Estimated by a model fitted to DFT

Q: What does surrogate r2SCAN+rVV10 give for tetragonal PrOCl(001)/orthorhombic PbCl$_{2}$(100)?
A: The W$_{sep}$ is 0.33 J/m².

Task: estimate the surrogate r2SCAN+rVV10 result for Pm-3m PrB6(111) on P4/nmm PbClF(001) (remark: this method failed a lab check: work of separation).
Answer: W$_{sep}$ 0.37 J/m²

Task: estimate the surrogate r2SCAN+rVV10 result for cubic PtSn$_{2}$(111)/half-Heusler VFeSb(110) (remark: this method failed a lab check: work of separation).
Answer: W$_{sep}$ 1.91 J/m²

Task: estimate the surrogate r2SCAN+rVV10 result for hexagonal AuSn(0001)/ε-GaSe(0001) (remark: this method failed a lab check: work of separation).
Answer: W$_{sep}$ 0.42 J/m²

Task: estimate the surrogate r2SCAN+rVV10 result for hexagonal Co(10$\bar{1}$0)/cubic Sc$_{3}$InN(110).
Answer: W$_{sep}$ 2.97 J/m²

Q: What does surrogate r2SCAN+rVV10 give for the Nb(110)–B-terminated rhenium diboride-structured ReB$_{2}$(0001) interface (remark: this method has passed no lab check, and failed one on pairs that react)?
A: The W$_{sep}$ is 4.83 J/m².

Task: estimate the surrogate r2SCAN+rVV10 result for hexagonal VB$_{2}$(10$\bar{1}$2)/orthorhombic SrHfO$_{3}$(010) (remark: this method failed a lab check: work of separation).
Answer: W$_{sep}$ 2.62 J/m²

Q: What does surrogate r2SCAN+rVV10 give for I4/mmm SrGa4(112) on P4/mmm NbIr(110)?
A: The W$_{sep}$ is 3.1 J/m².